# Learned estimates of DFT results for possibly hypothetical materials (not calculations)

Calculations on Ca32NiPdS30 (#4) with an ML model of an optimally tuned hybrid with spin-orbit coupling yield an estimated band gap of 2.00 eV. With ML-DFT (r2SCAN), we obtain for Zr5O2P (#15) a resistivity at 300 K of 138 μΩ cm. With ML-DFT (r2SCAN), we obtain for ErSnGe (#63) a shear modulus of 47.1 GPa. With ML-r2SCAN+rVV10, we obtain for LaY2ScS3O3 (#2) an electron effective mass of 0.98 m_e. Calculations on TaFe4Si (P-6m2) with ML-DFT (r2SCAN) yield a plasma frequency of 2.79 eV. Calculations on β-Al0.5Ga1.5O3/β-Al0.5In0.25Ga1.25O3 on β-Ga2O3(−201) with an ML model of a dielectric-dependent hybrid + SOC (remark: this method failed a lab check) yield a hole barrier from the first layer into the second of -0.17 eV. Calculations on a-SiSrOxNy (Si:Sr = 59:41, O:N = 83:17) with ML-hybrid DFT (HSE06) (remark: a learned potential made the glass) yield an estimated gap with tail states of 4.37 eV. With ML-DFT (r2SCAN), we obtain for a-Y0.51Hf0.36Zr0.13O1.745 (remark: a learned potential made the glass) a static dielectric constant of 19.8. With ML-HSE06 + SOC, we obtain for the AlGaN (Al fraction 0.1875)–ZnO heterointerface grown on ZnO(0001) (remark: this method failed a lab check) a hole barrier from the first layer into the second of -0.12 eV. With ML-DFT (r2SCAN), we obtain for the (01-15) surface plane of CeHf3N4 (#166) a surface energy of 1.82 J/m2. With ML-DFT (r2SCAN), we obtain for Y3Mg3RhSi2 (#189) a plasma frequency of 2.60 eV. Calculations on SbI3 (R-3m) (at 300 K) with ML-r2SCAN+rVV10 yield an isotopically pure lattice thermal conductivity of 0.58 W/(m K).